Li2ZnCl4 (space group P4/mmm, No. 123) was studied in ML-r²SCAN+rVV10, where its vibrational free energy F_vib at T = 200 K equals 12.6 meV atom⁻¹.
Na4MoO5 (space group P-1, No. 2) was studied in ML-DFT (r2SCAN), where its vibrational free energy F_vib at T = 200 K equals 49.5 meV atom⁻¹.
SrSnSiO5 (space group C2/c, No. 15) was studied in ML-DFT (r2SCAN), where its vibrational free energy F_vib at T = 200 K equals 66.4 meV atom⁻¹.
AgAlP2Te6 (space group Fdd2) was studied in ML-DFT (r2SCAN), where its vibrational free energy F_vib at T = 200 K equals -10.4 meV atom⁻¹.